Estimated by a model fitted to DFT

Within ML-predicted r2SCAN+rVV10, cubic NdB₆ (111)/trigonal SiTe₂ (0001) is found to have a work of separation W_sep of 0.6 J m-2.
tetragonal Ti₂N (111)/rhombohedral PtTe (0001) was studied in ML-predicted r2SCAN+rVV10, where its work of separation W_sep equals 2.2 J m-2.
Pm-3m HoMg(100) on Fm-3m Au(100) was studied in ML-predicted r2SCAN+rVV10, where its work of separation W_sep equals 3.4 J m-2.
Within ML-predicted r2SCAN+rVV10, orthorhombic NiSi (011)/tetragonal Ti₄O₅ (101) is found to have a work of separation W_sep of 3.2 J m-2.
cubic TiRu (111)/cubic V₃Si (111) was studied in ML-predicted r2SCAN+rVV10, where its work of separation W_sep equals 4.8 J m-2.
Pmn21 Cu2HgSiSe4(110) on I4/mcm BaTe2(112) was studied in ML-predicted r2SCAN+rVV10, where its work of separation W_sep equals 0.6 J m-2.
Within ML-predicted r2SCAN+rVV10, CaCu5-type YCo₅ (0001)/rhombohedral Bi₂Te₃ (0001) (remark: this method failed a lab check: work of separation) is found to have a work of separation W_sep of 1.5 J m-2.
Within ML-predicted r2SCAN+rVV10, hexagonal ScTe (101̄3)/trigonal SrZn₂As₂ (0001) (remark: this method failed a lab check: work of separation) is found to have a work of separation W_sep of 1.3 J m-2.
Within ML-predicted r2SCAN+rVV10, cubic Ba₃SnO (100)/orthorhombic ScGe (111) is found to have a work of separation W_sep of 1.4 J m-2.
Within ML-predicted r2SCAN+rVV10, P63mc CdBr2(0001) [4H polytype] on F-43m ZnSe(111)B is found to have a work of separation W_sep of 0.3 J m-2.
Within ML-predicted r2SCAN+rVV10, L12 ThRh₃ (100)/monoclinic HfSe₃ (001) (remark: this method failed a lab check: work of separation) is found to have a work of separation W_sep of 2.1 J m-2.
Within ML-predicted r2SCAN+rVV10, orthorhombic Pd₇Se₄ (010)/sillenite Bi₁₂GeO₂₀ (110) (remark: this method failed a lab check: work of separation) is found to have a work of separation W_sep of 1 J m-2.
Within ML-predicted r2SCAN+rVV10, A15 Nb₃Te (100)/cubic BaF₂ (111) (remark: this method failed a lab check: work of separation) is found to have a work of separation W_sep of 0.8 J m-2.
cubic HfN (100)/cubic Ca (100) was studied in ML-predicted r2SCAN+rVV10, where its work of separation W_sep equals 1 J m-2.
cubic TiC (100)/B2 PrMg (100) was studied in ML-predicted r2SCAN+rVV10, where its work of separation W_sep equals 2.1 J m-2.
Within ML-predicted r2SCAN+rVV10, Pm-3m FeNi3(100) on Pnma SrCaSn(100) (remark: this method failed a lab check: work of separation) is found to have a work of separation W_sep of 1.6 J m-2.
Fd-3m ZrW2(100) on Cmce Ta3I7(001) was studied in ML-predicted r2SCAN+rVV10 (remark: this method failed a lab check: work of separation), where its work of separation W_sep equals 1.1 J m-2.
Within ML-predicted r2SCAN+rVV10, cubic TiPtGe (100)/rocksaline MgMoN₂ (101̄2) is found to have a work of separation W_sep of 2.6 J m-2.
P-3m1 CaI2(0001) on Cmc21 Rb2Se3(110) was studied in ML-predicted r2SCAN+rVV10, where its work of separation W_sep equals 0.2 J m-2.
Within ML-predicted r2SCAN+rVV10, antifluorite Ir₂P (111)/AuCu3-type TmIn₃ (110) is found to have a work of separation W_sep of 2.8 J m-2.
Fm-3m SrF2(110) on Fm-3m K2PtCl6(110) was studied in ML-predicted r2SCAN+rVV10, where its work of separation W_sep equals 0.2 J m-2.
P4/mmm NbIr(110) on I-4 ZnIn2Se4(100) was studied in ML-predicted r2SCAN+rVV10 (remark: this method failed a lab check: work of separation), where its work of separation W_sep equals 2 J m-2.
Within ML-predicted r2SCAN+rVV10, L12 ScRh₃ (110)/cubic Laves phase NdPt₂ (110) is found to have a work of separation W_sep of 4.2 J m-2.
Within ML-predicted r2SCAN+rVV10, P63/mmc Tc(0001) on Pnma Ca2Si(100) (remark: this method failed a lab check: work of separation) is found to have a work of separation W_sep of 2.1 J m-2.
CsCl-type YbIn (110)/monoclinic ZnSiO₃ (100) was studied in ML-predicted r2SCAN+rVV10 (remark: this method failed a lab check: work of separation), where its work of separation W_sep equals 2.8 J m-2.
Within ML-predicted r2SCAN+rVV10, rutile IrO₂ (100)/orthorhombic Sr₂Ta₂O₇ (010) (remark: this method failed a lab check: work of separation) is found to have a work of separation W_sep of 0.9 J m-2.
Within ML-predicted r2SCAN+rVV10, rhombohedral CdCl₂ (0001)/CaFe2O4-type SrY₂O₄ (001) is found to have a work of separation W_sep of 0.6 J m-2.
Within ML-predicted r2SCAN+rVV10, Im-3m V(110) on R3m MoS2(0001) (remark: this method failed a lab check: work of separation) is found to have a work of separation W_sep of 2.2 J m-2.
Within ML-predicted r2SCAN+rVV10, I41/amd Sn(100) on Fm-3m VN(100) is found to have a work of separation W_sep of 1 J m-2.
cubic Pd₃Sn (100)/cubic Sr₃SnO (110) was studied in ML-predicted r2SCAN+rVV10, where its work of separation W_sep equals 1.9 J m-2.
orthorhombic CaZrO₃ (100)/cubic Na₂S (110) was studied in ML-predicted r2SCAN+rVV10, where its work of separation W_sep equals 0.8 J m-2.
rhombohedral Bi₄Se₃ (0001)/hexagonal Nb₃Te₄ (101̄0) was studied in ML-predicted r2SCAN+rVV10, where its work of separation W_sep equals 0.8 J m-2.